Estimates, from a fitted model

# ML-estimated thermal conductivity [W m⁻¹ K⁻¹]; ML-estimated compression modulus [GPa]
TeCoSb = 5.4 100
NdCrSe₃ = 1.48 90
CuF = 2.26 62
Y₂Gd₂Tb₂Si₆O₂₁ = 2.77 150
BiCdRb = 1.24 20
Si₂Pt = 30.1 170
TlCa₂F₅ = 1.65 51
BaFe4P12 = 9.3 140
Bi₂Zn₂Gd = 2.61 49
BrN₂S₃ = 2.11 12
Zn₀.₈₃Mg₀.₁₇S = 5.5 74
AlRb₃H₆ = 1.57 17
Cu₃In₈GeSeS₁₂ = 1.41 55
K₂Ge₃PtO₉ = 2.62 75
TaRbBa₃O₆ = 0.93 73
ZnNi₂SnS₃.₈₄O₀.₁₆ = 1.68 63